Read every value below as a machine-learned estimate of what the stated method would give, not as a calculation or measurement. Some random noise has been added.

The table lists the ML-predicted HSE06 E$_b$ (energy cost of separating the pair) for neutral pair from neutral constituents for a pair made of a substitutional C impurity and a substitutional Mg impurity in diamond-cubic Ge as 1.3 eV.
The ML-predicted HSE06 result for the E_b for neutral pair from neutral constituents (energy cost of separating the pair) of a ruthenium–boron defect pair (Ru_i–B_i) in zinc-blende SiGe (F-43m, atomically ordered alloy) is 2.3 eV.
As for the dopant-decorated vacancy NP2V in germanium, the total binding energy (energy released on assembling the neutral cluster from isolated neutral defects) with ML-predicted HSE06 comes out at about 4.53 eV.
The ML-predicted HSE06 data give the association energy for neutral pair from neutral constituents (positive = bound) for the As–Re complex (As_Ge–Re_Ge) in germanium (Ge) as 1.6 eV.
Q: What is the ML-predicted HSE06 binding energy of the complex (neutral defects, isolated defects minus complex) for Ru_{Ge}-As_{Ge} in α-germanium? A: 1.5 eV.
For the binding energy Eb (neutral defects, isolated defects minus complex) for Ca on Si's site next to Cr on Si's site in zinc-blende SiGe (F-43m, an ordered alloy), the ML-predicted HSE06 value is about 0.9 eV.
The sequential binding energy (energy with which the preformed neutral cluster holds one further neutral interstitial) obtained with ML-predicted HSE06 for α-germanium containing an extra sulfur atom between lattice sites attached to a single S4V defect is about 2.07 eV.
The pair binding energy (neutral pair from neutral constituents, > 0 is attractive) for the Na-Sc pair (Naᵢ–Sc_Ge) in zinc-blende Si₀.₅Ge₀.₅ (F4̄3m, No. 216, ordered alloy structure), according to ML-predicted HSE06, is 1.8 eV.
